Estimated by a model fitted to DFT

calcium fluoride (Fm-3m), interstitial vanadium diffusion, fluorite-type, doubly positive by ML-estimated r²SCAN -> migration barrier 2.06 eV
Ge (Fd-3m), migration of interstitial Sb, diamond-cubic, charge +3 by ML-r2SCAN -> migration energy 1.42 eV
tetragonal hafnium silicate (I4$_1$/amd, tetragonal), substitutional tungsten impurity at the hafnium site paired with interstitial vanadium by ML-estimated HSE -> binding energy of the complex ((W$_{\mathrm{Hf}}$–vanadium$_{\mathrm{i}}$)$^{+4}$ formed from W$_{\mathrm{Hf}}^{+2}$ + vanadium$_{\mathrm{i}}^{+2}$, positive if bound) -0.98 eV
orthorhombic Si2N2O, beryllium at a silicon site paired with tantalum in place of one silicon atom by surrogate HSE06 -> binding energy (positive if they attract) (Fermi level at the conduction band's bottom) -0.86 eV
C (Fd-3m), nearest-neighbor pair of a F_C substitution and an Al_C substitution by estimated HSE06 (remark: shallow levels aren't counted) -> -2/-3 charge-state transition energy above the VBM 5.14 eV
alpha-GaN, nearest-neighbor pair of a Ni_i interstitial and Cl replacing a N atom by estimated HSE06 -> binding energy at E_F = mid-gap -0.19 eV
cubic GaAs, complex of a C_i interstitial and interstitial hydrogen by ML-HSE06 (remark: shallow levels aren't counted) -> location of ε(+1/0) above the valence band edge 0.6 eV
ZnO (P63mc), He migration by the interstitial mechanism, wurtzite, charge +2 by ML-estimated HSE06 -> hopping barrier for long-range diffusion 1.13 eV
InGaZnO4 (P2/m), complex of the Fe_In substitutional defect and Li on the Zn sublattice at nearest-neighbour separation, an ordered alloy by surrogate HSE06 -> binding energy (positive if they attract) (Fe_In(0) + Li_Zn(-1) → Fe_In–Li_Zn(-1)) 0.01 eV
α-Al2O3, Ta interstitial [+1] by ML-predicted r2SCAN -> diffusion barrier 2.95 eV
3C-SiC, 1NN complex of Se on the C sublattice with the O_C substitutional defect by surrogate HSE06 (remark: shallow levels aren't counted) -> thermodynamic +4/+2 level above the valence band 0.7 eV
β-Ga2O3, substitutional Ba on the Ga site and C substituting for O on neighbouring sites by ML-predicted HSE06 (remark: shallow levels aren't counted) -> location of ε(+3/+1) above the valence band edge 2.58 eV
cubic indium oxide, vanadium in an interstitial position complexed with H in an interstitial position by ML-estimated HSE -> pair binding energy for (Hᵢ-vanadiumᵢ)× from Hᵢ• + vanadiumᵢ• + 2 e⁻ (energy cost of separating the pair) 0.01 eV
rutile SnO2 (P42/mnm), single Hf atom replacing Sn in the first coordination shell of interstitial Sn by ML-HSE06 -> binding energy (positive if they attract) (Hf_Sn(0) + Sn_i(+4) → Hf_Sn–Sn_i(+4)) 0.8 eV
HfZrO4 (Pc), Be occupying one Zr site with one Mg atom in place of a host Zr atom as its nearest neighbour, an ordered alloy by ML-predicted HSE06 (remark: shallow levels aren't counted) -> transition level for 0/-1 relative to the VBM 1.44 eV
2H-WSe2, Ag_W-V_Se pair by ML-HSE06 -> binding energy (positive if they attract) (Ag_W(-1) + v_Se(0) → Ag_W–v_Se(-1)) 1.44 eV